## Fm-3m LiI(100) on R-3m NaTmS2(0001)
ML-r2SCAN+rVV10 results
remark: this method failed a lab check
work of separation: 0.34 J/m²

## hexagonal Cr₂AlC (0001) on top of mullite-type Bi₂Al₄O₉ (100), fit 3
ML-r2SCAN+rVV10 results
remark: this method failed a lab check
work of separation: 1.29 J/m²

## monoclinic Ni₃Sn₄ (100) on top of cubic CaTe (100)
ML-r2SCAN+rVV10 results
remark: this method failed a lab check
work of separation: 1.23 J/m²

## hexagonal Re (0001) on top of L10 MnPt (001)
ML-r2SCAN+rVV10 results
remark: this method failed a lab check
work of separation: 4.85 J/m²

## cubic TiRu (110) on top of cubic HfN (100)
ML-r2SCAN+rVV10 results
remark: this method failed a lab check
work of separation: 3.25 J/m²

## rhombohedral B (11-20) on top of cubic GaSb (110)
ML-r2SCAN+rVV10 results
remark: this method failed a lab check
work of separation: 1.67 J/m²

## hexagonal Hf (10-10) on top of orthorhombic TiSi (110)
ML-r2SCAN+rVV10 results
remark: this method failed a lab check
work of separation: 3.65 J/m²

## Fm-3m TaN(100) on R-3 Y6WO12(11-20)
ML-r2SCAN+rVV10 results
remark: this method failed a lab check
work of separation: 1.17 J/m²

## cubic TiRu (110) on top of rhombohedral B (10-11)
ML-r2SCAN+rVV10 results
remark: this method failed a lab check
work of separation: 4.43 J/m²

## cubic Nb₃Ge (110) on top of rhombohedral LiTaO₃ (11-20)
ML-r2SCAN+rVV10 results
remark: this method failed a lab check
work of separation: 2.47 J/m²

## orthorhombic CuTe (001) on top of α-SeO₂ (100)
ML-r2SCAN+rVV10 results
remark: this method failed a lab check
work of separation: 0.17 J/m²

## tetragonal TaO₂ (100) on top of cubic CeO₂ (111)
ML-r2SCAN+rVV10 results
remark: this method failed a lab check
work of separation: 2.02 J/m²

## Pm-3n Mo3Si(100) on Pnma SnS(100)
ML-r2SCAN+rVV10 results
remark: this method failed a lab check
work of separation: 1.97 J/m²

## tetragonal SrGa₄ (112) on top of tetragonal SnO₂ (110), fit 2
ML-r2SCAN+rVV10 results
remark: this method failed a lab check
work of separation: 1.61 J/m²

## tetragonal InGaP₂ (112) [zincblende (110)] on top of hexagonal ZnO (0001)A, fit 2
ML-r2SCAN+rVV10 results
remark: this method failed a lab check
work of separation: 1.54 J/m²

## rhombohedral TlBiTe₂ (0001) on top of cubic Si (111)
ML-r2SCAN+rVV10 results
remark: this method failed a lab check
work of separation: 1.01 J/m²

## trigonal BaMg₂As₂ (0001) on top of trigonal SnS₂ (0001)
ML-r2SCAN+rVV10 results
remark: this method failed a lab check
work of separation: 0.49 J/m²

## orthorhombic AlO₂H (100) on top of hexagonal MoSe₂ (0001)
ML-r2SCAN+rVV10 results
remark: this method failed a lab check
work of separation: 0.34 J/m²

## TaN (10-10) [P-6m2] on top of tetragonal SnO₂ (100)
ML-r2SCAN+rVV10 results
remark: this method failed a lab check
work of separation: 1.71 J/m²

## P4/nmm Bi2OS2(001) on F-43m GaAs(111)B
ML-r2SCAN+rVV10 results
remark: this method failed a lab check
work of separation: 0.62 J/m²

## cubic V₃Sb (110) on top of rock-salt MgO (100)
ML-r2SCAN+rVV10 results
remark: this method failed a lab check
work of separation: 1.53 J/m²

## hexagonal Be (0001) on top of cubic K₂SnCl₆ (110)
ML-r2SCAN+rVV10 results
remark: this method failed a lab check
work of separation: 0.30 J/m²

## rock-salt HoN (100) on top of antiperovskite Sr₃BiN (100)
ML-r2SCAN+rVV10 results
remark: this method failed a lab check
work of separation: 0.97 J/m²

## fluorite-type PrH₂ (111) on top of trigonal BaZnO₂ (10-10)
ML-r2SCAN+rVV10 results
remark: this method failed a lab check
work of separation: 1.56 J/m²

## fcc Rh (100) on top of anti-Ruddlesden–Popper Ca₄Bi₂O (001)
ML-r2SCAN+rVV10 results
remark: this method failed a lab check
work of separation: 2.20 J/m²

## cubic TiN (100) on top of cubic SrS (100)
ML-r2SCAN+rVV10 results
remark: this method failed a lab check
work of separation: 0.56 J/m²

## I4/mmm La2BiO2(103) on P63/mmc MoS2(0001)
ML-r2SCAN+rVV10 results
remark: this method failed a lab check
work of separation: 0.58 J/m²

## cubic RuAl (110) on top of hexagonal GdInO₃ (10-10)
ML-r2SCAN+rVV10 results
remark: this method failed a lab check
work of separation: 1.83 J/m²

## cubic HfN (100) on top of hexagonal KSnAs (10-10)
ML-r2SCAN+rVV10 results
remark: this method failed a lab check
work of separation: 1.00 J/m²

## tetragonal Ti₃Ge (110) on top of β-Mg₂V₂O₇ (010)
ML-r2SCAN+rVV10 results
remark: this method failed a lab check
work of separation: 2.85 J/m²

## cubic ScS (100) on top of rhombohedral Sr₃P₂O₈ (01-12)
ML-r2SCAN+rVV10 results
remark: this method failed a lab check
work of separation: 0.65 J/m²

## tetragonal AgYTe₂ (100) on top of hexagonal BN (0001)
ML-r2SCAN+rVV10 results
remark: this method failed a lab check
work of separation: 0.19 J/m²